Within ML-r2SCAN, Sc2Pt5AlO2 [I4/mmm] is found to have a formation enthalpy of -1.70 eV per atom. Within ML-PBEsol, CaBeSn [P-6m2] is found to have a K_0 of 53 GPa. Within ML-r²SCAN with hybrid band edges, an a-ZrO1.45N0.36 gate dielectric on GaAs (remark: a learned potential made the glass; this method failed a lab check) is found to have a conduction band step from GaAs to Zr1O1.45N0.36 of 1.06 eV. Ti4GaC2 [Cmcm] was studied in ML-r²SCAN, from the Fermi surface, where its mean plasma frequency equals 3.36 eV. Within ML-r2SCAN, TbSmTl2Si2 [Cm] is found to have a shear modulus μ of 34.5 GPa. the Sc2Se9 (101) surface [P-1] was studied in ML-r²SCAN+rVV10, where its E_vac − E_VBM equals 5.47 eV. Within ML-r²SCAN+D3, amorphous germanium-silicon-tellurium (3 at.% Ge, 18 at.% Si and 79 at.% Te) (remark: a learned potential made the glass) is found to have a formation energy per atom of 0.06 eV per atom. Within ML-r²SCAN+rVV10 with HSE06 band edges, In2O3(100) with a MgAg(110) overlayer (remark: this method failed a lab check) is found to have an n-type Schottky barrier of -0.43 eV. BaCaFeSe3 [Cmcm] was studied in ML-r²SCAN and r²SCAN+rVV10, where its static relative permittivity equals 13.3. La3RuN5 [I4/mcm] was studied in ML-r²SCAN+rVV10, where its estimated band gap equals 0.00 eV. Within ML-r2SCAN, VZn3 on ZnO(10-10) is found to have an interface energy E_int of 1.20 J m⁻². Within ML-r2SCAN, amorphous As64Zn31Ga5 oxide (remark: a learned potential made the glass) is found to have a zero-frequency dielectric constant of 9.7. Within ML-r²SCAN+rVV10 with HSE06 band edges, trigonal Si3N4(10-10) with a Ti9Se2(100) overlayer, fit 2 (remark: this method failed a lab check) is found to have an n-type Schottky barrier of 3.54 eV. Within ML-r²SCAN+rVV10, amorphous Sb27La9Te64 (remark: a learned potential made the glass) is found to have a formation energy per atom of -0.21 eV per atom. Within ML-PBEsol, SrYZr2Zn6Pd8 [I4/mmm] is found to have an intrinsic resistivity at 300 K of 27.4 μΩ·cm. Within ML-r²SCAN+rVV10, monolayer HfSe2 on Td-WTe2 is found to have an unrelaxed work of separation W_sep of 0.25 J m⁻².